# A fitted model's guesses for materials that may not exist

Formula & Symmetry & Functional & Conduction spin splitting [meV] \\
\hline
BeCs$_{4}$Sn$_{2}$Te$_{8}$Zn & P4$_{2}$/nnm, no. 134 & ML-r2SCAN+SOC & 0.0 \\
C$_{4}$H$_{10}$Br$_{4}$S$_{2}$Rb & P2$_{1}$, no. 4 & ML-r2SCAN+SOC & 1.7 \\
Al3SBr7 & P3m1 & ML-r2SCAN+SOC & 0.0 \\
Sr2SnSb2 & Cmc21 & ML-r2SCAN+SOC & 8.5 \\
Na6I5Cl & C2/m & ML-r2SCAN+SOC & 0.0 \\
ClCu$_{3}$H$_{12}$OSe$_{21}$ & P$\bar{1}$, no. 2 & ML-r2SCAN+SOC & 0.0 \\
AsCa$_{4}$OSb & I4mm, no. 107 & ML-r2SCAN+SOC & 0.0 \\
C$_{7}$H$_{12}$Cl$_{3}$SbO$_{4}$Mo & P$\bar{1}$, no. 2 & ML-r2SCAN+SOC & 0.0 \\
CsLiO & P4/nmm, no. 129 & ML-r2SCAN+SOC & 0.0 \\
C6H7N5O4S & P-1 & ML-r2SCAN+SOC & 0.0 \\
Li$_{4}$O$_{5}$Te & P$\bar{1}$, no. 2 & ML-r2SCAN+SOC & 0.0 \\
Cl$_{8}$H$_{2}$KP & C2/m, no. 12 & ML-r2SCAN+SOC & 0.0 \\
B$_{2}$In$_{2}$O$_{6}$Sr & P$\bar{1}$, no. 2 & ML-r2SCAN+SOC & 0.0 \\
C12H16Cl2N2K2O7S2 & C2 & ML-r2SCAN+SOC & 0.0 \\
AsGaSi & Imm2, no. 44 & ML-r2SCAN+SOC & 0.1 \\
C$_{8}$H$_{9}$Br$_{3}$O$_{2}$ & P$\bar{1}$, no. 2 & ML-r2SCAN+SOC & 0.0 \\
Ca2SmYTa2O10 & C2/c & ML-r2SCAN+SOC & 0.0 \\
GaLiS$_{4}$Zn$_{2}$ & I$\bar{4}$2m, no. 121 & ML-r2SCAN+SOC & 0.0 \\
Ba8Re3MoO20 & C2/m & ML-r2SCAN+SOC & 0.0 \\
ordered GeBiSe$_{2.5}$S$_{0.5}$ & Cccm, no. 66 & ML-r2SCAN+SOC & 0.0 \\
C$_{6}$H$_{14}$Br$_{2}$N$_{2}$O$_{2}$Pt & Pc, no. 7 & ML-r2SCAN+SOC & 8.8 \\
Br$_{10}$La$_{6}$Ni & P$\bar{1}$, no. 2 & ML-r2SCAN+SOC & 0.0 \\
Ba$_{3}$BeO$_{11}$PtTe$_{2}$ & I4$_{1}$md, no. 109 & ML-r2SCAN+SOC & 0.2 \\
Ba$_{3}$Se$_{2}$Te & Immm, no. 71 & ML-r2SCAN+SOC & 0.0 \\